Estimated by a model fitted to DFT

NbSi2(10-11) deposited on Tm(0001) by ML-predicted r2SCAN+rVV10 -> work per unit area to separate the interface into two free surfaces 3.44 J/m^2
CoSn2(101) deposited on Zr2Si(101) by ML-predicted r2SCAN+rVV10 -> work per unit area to separate the interface into two free surfaces 2.57 J/m^2
Ta(110) deposited on WC(11-20) by ML-predicted r2SCAN+rVV10 -> work per unit area to separate the interface into two free surfaces 5.33 J/m^2
Im-3m Nb(110) on Fm-3m NbN(100) by ML-predicted r2SCAN+rVV10 -> work per unit area to separate the interface into two free surfaces 3.18 J/m^2
SrPd5(0001) deposited on Ti3O(0001) by ML-predicted r2SCAN+rVV10 -> work per unit area to separate the interface into two free surfaces 5.83 J/m^2
Ca2Si(001) deposited on La2O2Te(101) by ML-predicted r2SCAN+rVV10 -> work per unit area to separate the interface into two free surfaces 0.8 J/m^2
RuAl(100) deposited on CuAu(110) by ML-predicted r2SCAN+rVV10 -> work per unit area to separate the interface into two free surfaces 3.64 J/m^2
P6/mmm LaGa2(10-12) on Pm-3m CsBr(110) by ML-predicted r2SCAN+rVV10 (remark: this method failed a lab check: work of separation) -> work per unit area to separate the interface into two free surfaces 0.56 J/m^2
TaNi2(001) deposited on Cu2ZnSnSe4(001) by ML-predicted r2SCAN+rVV10 (remark: this method failed a lab check: work of separation) -> work per unit area to separate the interface into two free surfaces 2.68 J/m^2
Mo2B(001) deposited on Hf3Te2(001) by ML-predicted r2SCAN+rVV10 -> work per unit area to separate the interface into two free surfaces 1.63 J/m^2
Ru(10-11) deposited on Mo5Si3(110) by ML-predicted r2SCAN+rVV10 -> work per unit area to separate the interface into two free surfaces 5.41 J/m^2
Os(0001) deposited on SnO(001) by ML-predicted r2SCAN+rVV10 (remark: this method failed a lab check: a work of adhesion's change between two substrates) -> reversible work per unit area to separate the interface into two free surfaces 1.72 J/m^2